crystal  functional  remark  static dielectric constant
amorphous Y61Ta39 oxynitride with 42% N  ML-r²SCAN  a learned potential made the glass  22
amorphous Ge40As17Ag43  ML-r²SCAN  a learned potential made the glass  25
amorphous Al0.43Sr0.26In0.22Si0.09O1.415  ML-r²SCAN  a learned potential made the glass  11
amorphous Al38Ti38Sc24 oxide  ML-r²SCAN  a learned potential made the glass  18
amorphous Ta86Si10Al4 oxide  ML-r²SCAN  a learned potential made the glass  16
amorphous Y0.59Bi0.21B0.11Ta0.09O1.59  ML-r²SCAN  a learned potential made the glass  20
amorphous La0.39Zr0.31Y0.3O1.655  ML-r²SCAN  a learned potential made the glass  23
amorphous Hf0.66Zr0.24Ti0.1O2  ML-r²SCAN  a learned potential made the glass  21
amorphous Ge26S12Te62  ML-r²SCAN  a learned potential made the glass  23
amorphous La0.53Si0.39Zr0.08O1.735  ML-r²SCAN  a learned potential made the glass  16
amorphous Si0.4Nb0.35Ti0.25O2.175  ML-r²SCAN  a learned potential made the glass  12
amorphous Zr0.47Si0.41Sc0.12O1.94  ML-r²SCAN  a learned potential made the glass  13
amorphous Zn76Si10Al7Ga7 oxide  ML-r²SCAN  a learned potential made the glass  11
amorphous C24H12Zr64 (density 2.175 g/cm³)  ML-r²SCAN  a learned potential made the glass  17
amorphous As29Sb26Se45  ML-r²SCAN  a learned potential made the glass  21
amorphous SiBOxNy (Si:B = 75:25, O:N = 48:52)  ML-r²SCAN  a learned potential made the glass  5.7
amorphous Al59B41 (density 2.618 g/cm³)  ML-r²SCAN  a learned potential made the glass  18
amorphous As17Sb17Ge7Se59  ML-r²SCAN  a learned potential made the glass  15
amorphous HfAlScOxNy (Hf:Al:Sc = 68:21:11, O:N = 69:31)  ML-r²SCAN  a learned potential made the glass  20
amorphous Al64Mg32La4 oxynitride with 48% N  ML-r²SCAN  a learned potential made the glass  11
amorphous 64HfO₂–27MgO–9SiO₂ (mol%)  ML-r²SCAN  a learned potential made the glass  16
amorphous As43S15Se42  ML-r²SCAN  a learned potential made the glass  11
amorphous Fe48As33Ge19 oxide  ML-r²SCAN  a learned potential made the glass  10
amorphous SiAlOxNy (Si:Al = 84:16, O:N = 30:70)  ML-r²SCAN  a learned potential made the glass  8
amorphous Si0.6Ti0.33B0.07O1.965  ML-r²SCAN  a learned potential made the glass  6.6
amorphous Hf76La17Zn7 oxide  ML-r²SCAN  a learned potential made the glass  20
amorphous 45SnO₂–35WO₃–20GeO₂ (mol%)  ML-r²SCAN  a learned potential made the glass  11
amorphous Zr0.5Ta0.5O2.25  ML-r²SCAN  a learned potential made the glass  21
amorphous CaAlLaSrOxNy (Ca:Al:La:Sr = 34:29:20:17, O:N = 50:50)  ML-r²SCAN  a learned potential made the glass  17
amorphous As19Ge26Se55  ML-r²SCAN  a learned potential made the glass  11
amorphous In0.59Zn0.24Sn0.17O1.465  ML-r²SCAN  a learned potential made the glass  16
amorphous B58Sr42 oxide  ML-r²SCAN  a learned potential made the glass  9